Machine-learning estimates.

Within ML-r²SCAN, the (10-10) surface of ZrNiSi in P3 is found to have a vacuum work function of 3.63 eV. Within ML-r²SCAN and r²SCAN+rVV10, ZnPSe8S in R-3 is found to have a high-frequency dielectric constant of 7.46. CsZnSiO2(BO3) in P212121 was studied in ML-r²SCAN, where its bulk modulus B0 equals 40.3 GPa. Within ML-HSE, the (7 1 -1) surface of Al4SnO8 in C2/m (from the bulk band edges) is found to have an IP of 9.24 eV. La2FeAu3Si4 in P-4m2 was studied in ML-r²SCAN, where its formation energy per atom equals -0.62 eV atom⁻¹. Pr on Na's site in CsNaTe in P4/nmm (in the growth that favours it most) was studied in ML-r²SCAN+rVV10 with HSE06 band edges (remark: further charges may be stable), where its midgap formation energy equals 0.08 eV. scandium orthotantalate in I41/amd was studied in ML-r²SCAN, where its high-frequency dielectric constant equals 4.60. Within ML-r²SCAN+rVV10 with HSE06 band edges, a ScB2(10-11)/Ba2TiO4(10-1) Schottky contact (remark: this method failed a lab check) is found to have an electron injection barrier of 1.59 eV. Within ML-r²SCAN+rVV10 with HSE06 band edges, MgF2(110) on a trigonal GeO2(10-11) substrate is found to have a valence band discontinuity ΔEv (positive if higher in MgF2) of -1.59 eV. PtSi in contact with 4H-SiC(0001) was studied in ML-r²SCAN, where its interfacial energy per unit area (γ_int) equals 1.35 J/m2. Within ML-r²SCAN, Ga4TeSe3 in Cm (remark: without LO-TO splitting) is found to have an ω_max(Γ) of 298 cm^-1. Within ML-r²SCAN+rVV10, Ti5Si4(001) deposited on NaMgAs(001) (remark: this method failed a lab check) is found to have an ideal work of separation (W_sep) of 1.10 J/m2. Within ML-r²SCAN+rVV10, AlInP2(112) [zincblende (110)] deposited on RuGa2(001) (remark: this method failed a lab check) is found to have an ideal work of separation (W_sep) of 1.85 J/m2. Within ML-r²SCAN+rVV10, NdPdBi(110) deposited on Y2O3(110) (remark: this method failed a lab check) is found to have an ideal work of separation (W_sep) of 1.06 J/m2. Within ML-HSE06 with spin–orbit coupling, the Ga0.125Al0.875Sb/GaSb0.25As0.75 heterojunction, pseudomorphic on GaP0.625Sb0.375(001) (remark: this method failed a lab check) is found to have a conduction band discontinuity ΔEc (positive if higher in GaAs0.75Sb0.25) of -0.06 eV. YNi in contact with O-terminated diamond(111) was studied in ML-r²SCAN, where its interfacial energy per unit area (γ_int) equals -6.18 J/m2. Na9Li3V4O16 in I-42m was studied in ML-r²SCAN, where its hole eff. mass equals 13.2 m_0. the interface between Pb(001) and CaZrO3(001) was studied in ML-r²SCAN+rVV10 with HSE06 band edges, where its electron injection barrier equals 1.92 eV. ZrTa2PdAu in Cmmm was studied in ML-r²SCAN, where its Drude plasma frequency equals 4.69 eV. Within ML-r²SCAN+rVV10, Sr2Sn(100) deposited on Zr3Si(100) (remark: this method failed a lab check) is found to have an ideal work of separation (W_sep) of 1.84 J/m2. amorphous Nb2O5–MgO–Ga2O3 (42.7 mol% Nb2O5, 47.3 mol% MgO, 9.9 mol% Ga2O3) was studied in ML-r²SCAN+rVV10 (remark: a learned potential made the glass), where its gravimetric density equals 4.42 g/cc. Pa2WO8 in Pmn21 was studied in ML-r²SCAN, where its formation energy per atom equals -3.20 eV atom⁻¹. Within ML-r²SCAN+rVV10, BaSnAs in P4/nmm is found to have a shear modulus G of 15.9 GPa. Within ML-HSE, MnZrTaO6 in P42nm is found to have an estimated bandgap energy of 2.86 eV. Within ML-r²SCAN, a neutral O vacancy in Ca2CdO3 in Immm (O-rich) is found to have a formation enthalpy of 4.86 eV. Within an ML model of a learned potential, amorphous Si0.92Sr0.08O1.65N0.18 is found to have a specific mass of 2.51 g/cc. Within ML-r²SCAN+rVV10, amorphous ZnO–In2O3–WO3 (85.3 mol% ZnO, 5.3 mol% In2O3, 9.5 mol% WO3) (remark: a learned potential made the glass) is found to have a gravimetric density of 6.06 g/cc. Within ML-r²SCAN+D3, amorphous As9Sb16Se75 (at.%) (remark: a learned potential made the glass) is found to have a ΔEf of -0.02 eV atom⁻¹. a W5Si3(100)/MgO(100) Schottky contact was studied in ML-r²SCAN+rVV10 with HSE06 band edges (remark: this method failed a lab check), where its electron injection barrier equals 3.09 eV. Within ML-HSE, the (0 0 1) surface of YBiAs2S6 in I212121 (from the bulk band edges) is found to have an IP of 6.33 eV. Within ML-HSE, BaSi2S5 in Fd-3m is found to have a high-frequency dielectric constant of 4.23. Within ML-GGA-PBEsol, PdGaTe in F-43m is found to have a formation energy per atom of -0.28 eV atom⁻¹.